Estimates, from a fitted model

ML-estimated volume per atom [Å³ per atom]
MgV2CdO7, 12.96
Ba6 O18 S1 V4, 15.76
Na1 O12 P3 Te2, 13.46
Br5 Fe1 H10 N2 O1, 14.32
Pb2 S5 Sb2, 25.1
Li12Y3Si4, 17.49
B4 Eu1 Fe3 O12 [No. 155], 9.88
Cd3B4Co9, 10.93
C7H6AuCl3O2, 13.33
Sr3CuCoO6, 13.25
RbTbVO5, 16.27
RbCrF1.5Cl4.5, 25.5
Be1 Fe2 Na1 O12 P3, 11.80
Ni0.4Co0.6Si, 11.46
Au2 In7 Sr3, 26.3
As1 Cr1 H2 O5, 10.08